Estimates for ideal, clean interfaces

Rh (001)–Si3N4 (0001) (α-silicon nitride type) interface / ML-r²SCAN+rVV10 (remark: this method failed its lab check) / separation work 2.57 J m-2
cubic YPd3 (111) on top of cubic ZnSe (110) / ML-r²SCAN+rVV10 (remark: this method failed a lab check: work of separation) / ideal work of separation (W_sep) 1.38 J m-2
hexagonal CaP (10-10) on top of orthorhombic Sr2Ta2O7 (010) / ML-r²SCAN+rVV10 / ideal work of separation (W_sep) 1.19 J m-2
trigonal Sb2Te (0001) on top of rhombohedral Al4C3 (0001) / ML-r²SCAN+rVV10 (remark: this method failed a lab check: work of separation) / ideal work of separation (W_sep) 0.42 J m-2
Au(111) on Sn-ended SrSnO3(010) (orthorhombic perovskite structure) / ML-r²SCAN+rVV10 (remark: this method failed a lab check: a work of adhesion's change between two substrates) / separation work 1.03 J m-2
C2/m NbAs2(20-1) on Fm-3m Au(111) / ML-r²SCAN+rVV10 / ideal work of separation (W_sep) 1.88 J m-2
tetragonal Ca4As2O (101) on top of TiO2 (101) [P42/mnm] / ML-r²SCAN+rVV10 / ideal work of separation (W_sep) 1.54 J m-2
t-HfO2 (100) on top of cubic Cs2PbCl6 (110) / ML-r²SCAN+rVV10 / ideal work of separation (W_sep) 0.46 J m-2
C11b TaNi2 (001) on top of half-Heusler YPtSb (100) / ML-r²SCAN+rVV10 (remark: this method failed a lab check: work of separation) / ideal work of separation (W_sep) 2.67 J m-2
hexagonal Zr3Al3C5 (0001) on top of Mn5Si3-type Y5Si3 (0001) / ML-r²SCAN+rVV10 / ideal work of separation (W_sep) 2.47 J m-2
cubic TaN (100) on top of tetragonal Zr5Te4 (110) / ML-r²SCAN+rVV10 / ideal work of separation (W_sep) 1.34 J m-2
orthorhombic AlInN2 (110) [wurtzite (10-10)] on top of yellow TlI (010) / ML-r²SCAN+rVV10 / ideal work of separation (W_sep) 0.85 J m-2
Ti (0001)–C (0001) (graphite type) interface / ML-r²SCAN+rVV10 (remark: this method failed its lab check) / separation work 1.79 J m-2
Al (001)–monoclinic tungsten trioxide-structured WO3 (−101) interface / ML-r²SCAN+rVV10 (remark: this method failed a lab check: a work of adhesion's change between two substrates) / separation work 1.19 J m-2
cubic YPd3 (111) on top of SiO2 (001) [I-42d] / ML-r²SCAN+rVV10 (remark: this method failed a lab check: work of separation) / ideal work of separation (W_sep) 2.25 J m-2
P21/m MoTe2(001) on I41/amd Sn(100) / ML-r²SCAN+rVV10 / ideal work of separation (W_sep) 0.45 J m-2
rhombohedral CuInO2 (01-12) on top of rhombohedral B6P (0001) / ML-r²SCAN+rVV10 / ideal work of separation (W_sep) 3.04 J m-2
cubic MgAu (111) on top of C54 RuAl2 (001) / ML-r²SCAN+rVV10 (remark: this method failed a lab check: work of separation) / ideal work of separation (W_sep) 2.43 J m-2
I-42d CuBSe2(101) on R-3c AlF3(0001) / ML-r²SCAN+rVV10 / ideal work of separation (W_sep) 0.48 J m-2
orthorhombic YGe (001) on top of Cu3Au-type HfIr3 (100) / ML-r²SCAN+rVV10 / ideal work of separation (W_sep) 4.14 J m-2
cubic ZnS (100) on top of chalcopyrite CaGeN2 (100) / ML-r²SCAN+rVV10 / ideal work of separation (W_sep) 1.86 J m-2
orthorhombic AuSn4 (001) on top of hexagonal Sr (0001) / ML-r²SCAN+rVV10 / ideal work of separation (W_sep) 1.69 J m-2
fluorite-type PtIn2 (111) on top of cubic Co2MnGa (110) / ML-r²SCAN+rVV10 / ideal work of separation (W_sep) 2.29 J m-2
monoclinic TiS3 (10-1) on top of cubic Si (111) / ML-r²SCAN+rVV10 / ideal work of separation (W_sep) 1.72 J m-2